Estimated by a model fitted to DFT

The (O(i) + Ge(Ga)) complex in GaN (gallium nitride) was studied in ML-estimated HSE06, where its binding energy Eb (neutral pair from neutral constituents, energy cost of separating the pair) equals 0.59 eV. F on Si's site next to interstitial Fe in 3C-SiC (F-43m) was studied in ML-HSE06, where its binding energy Eb (F(Si)^0 + Fe(i)^0 ⇌ (F(Si)–Fe(i))^0, energy cost of separating the pair) equals 2.81 eV. The (Be(i) + Al(Si)) complex in Si (silicon) was studied in estimated HSE06, where its binding energy Eb (Al(Si)^-1 + Be(i)^+2 ⇌ (Al(Si)–Be(i))^+1, energy cost of separating the pair) equals 1.27 eV. Within estimated HSE06, the (K(i) + H(i)) complex in baddeleyite-type hafnia is found to have a binding energy Eb (H(i)^-1 + K(i)^+1 ⇌ (H(i)–K(i))^0, energy cost of separating the pair) of 0.54 eV. Fe on Zr's site next to W on Zr's site in monoclinic ZrO2 (P21/c) was studied in estimated HSE06 (remark: shallow levels aren't counted), where its (−1/−2) level relative to the valence band maximum equals 3.99 eV. Within surrogate HSE06, the (Sn(Si) + Al(Si)) complex in sinoite (disilicon dinitride oxide) is found to have a binding energy Eb (Al(Si)^0 + Sn(Si)^0 ⇌ (Al(Si)–Sn(Si))^0, energy cost of separating the pair) of 0.16 eV. S on N's site next to interstitial Li in wurtzite AlN (P63mc) was studied in surrogate HSE06, where its binding energy Eb (S(N)^0 + Li(i)^+1 + e⁻ ⇌ (S(N)–Li(i))^0, energy cost of separating the pair) equals 1.13 eV. Within ML-HSE06, the (Ni(i) + Mn(La)) complex in A-type lanthana (remark: shallow levels aren't counted) is found to have a (+4/+3) level relative to the valence band maximum of 0.79 eV.